These calculated values have been blurred a little, so none is exact.

Checked the approximate DFT (r2SCAN) transition level above valence band (0/-1) for Ti replacing Hf in baddeleyite-type hafnium dioxide and got about 3.29 eV.
We report the approximate DFT (r2SCAN) transition level above valence band (-1/-2) for a complex of a Zn substitutional and a Sn substitutional in diamond cubic elemental silicon as 1.3 eV.
Based on approximate PBE0, the transition level above valence band (+1/0) for Y on La's site next to a vacancy of O in hexagonal La2O3 (P-3m1) is estimated at 4.34 eV.
We report the approximate PBE0 transition level above valence band (+2/+1) for C on O's site next to Sr on Hf's site in monoclinic HfO2 (P21/c) (remark: the host may rearrange around C_O–Sr_Hf(+1)) as 3.42 eV.
For a complex of Zr replacing Hf and Ba replacing Hf in monoclinic hafnium dioxide (P2₁/c) (remark: the host may rearrange around Ba_Hf–Zr_Hf(0)), approximate hybrid DFT (HSE06) gives the transition level above valence band (0/-2) as 1.45 eV.
At the approximate hybrid DFT (HSE06) level, the transition level above valence band (+1/0) for a complex of Zr replacing Ga and N replacing O in β-gallia is about 1.95 eV.
In approximate PBE0, the transition level above valence band (+2/+1) associated with a complex of Zn replacing Al and C replacing O in α-aluminium oxide is about 3.43 eV.
Using approximate PBE0, we find that the transition level above valence band (-2/-3) for a complex of Hf replacing Si and Hf replacing Si in β-trisilicon tetranitride (remark: some electrons of Hf_Si–Hf_Si(-3) may be the host's own) is about 6.57 eV.
